At the ML-r²SCAN level, CrLiRbO4 in P6_3, no. 173 shows an elastic shear modulus of 14 GPa. According to ML-r2SCAN+rVV10, non-crystalline Si22B19.5O29.3N29.3 (remark: a learned potential made the glass) has a mass density (ρ) of 2.3 g/cc.